A fitted model's guesses for known or invented materials (not first-principles results).

Calculations on the YGa₂ (101̄1)/monoclinic Al₂O₃ (100) interface with ML-r2SCAN+rVV10 with HSE06 band edges (remark: this method failed a lab check) yield an electron barrier of 2.0 eV.

With ML-r2SCAN+rVV10, we obtain for non-crystalline SnO₂–WO₃–Ga₂O₃ (65.6 mol% SnO₂, 23.3 mol% WO₃, 11.1 mol% Ga₂O₃) (remark: a learned potential made the glass) a density of 6.4 g/cm³.